# Approximate values from a learned model for known or invented materials (not simulated directly)

Calculations on CuTi₂O₂(PO₄)₂ (P2₁/c, No. 14) with ML-r2SCAN and HSE06 yield a static k value of 11.1.

With ML-r²SCAN, we obtain for Cu2NiCS4 (Fmm2) a modulus of elasticity in shear of 33.8 GPa.

Calculations on Au3Mn on amorphous HfO2 with 7 O/nm² between them with ML-r²SCAN (remark: a learned potential made the glass) yield a W_sep (unrelaxed) of 3.06 J/m2.

Calculations on MoIrS₄ (Cm, No. 8) (300 K) with ML-r2SCAN+rVV10 yield a κL (isotopically pure) of 53 W/m·K.

Calculations on amorphous boron strontium oxynitride (Sr/(B+Sr) = 0.45, N/(N+O) = 0.13) with ML-r2SCAN+rVV10 (remark: a learned potential made the glass) yield a modulus of elasticity of 51.9 GPa.

With ML-r²SCAN, we obtain for LaC₆ (R3̄m, No. 166) an intrinsic resistivity at 300 K of 17.6 μΩ cm.

Calculations on Al and Ta on each other's sites in Ta5Al22 (Fdd2) (charge: 0) with ML-r²SCAN yield a total energy change on exchanging the positions of two nearby atoms of 1.71 eV.

Calculations on Cl on Se's site in Sc2Se3 (Fddd) with an ML model of the study of a defect (r2SCAN, against HSE06's band edges, with one trapped carrier's self-interaction removed) (remark: further charges may be stable) yield an E_form (mid-gap Fermi level, growth conditions favoring the defect) of -0.34 eV.

Calculations on a Ti₃Pd₅ contact to GaN(0001̄) with ML-r²SCAN yield an interfacial energy γ of 0.83 J/m2.

Calculations on AgSn2Te3 (Immm) with ML-HSE yield a predicted band gap of 0.00 eV.

Calculations on the point defect V_O in Li₂TaSbO₆ (R3, No. 146) with ML-r2SCAN with HSE06 band edges (remark: further charges may be stable) yield an E(+1/0) - E_VBM of 3.01 eV.

Calculations on ML BiOBr contacted by Pd(100) with ML-r2SCAN+rVV10 with HSE06 band edges (remark: this method failed a lab check) yield an n-type Schottky barrier of -0.23 eV.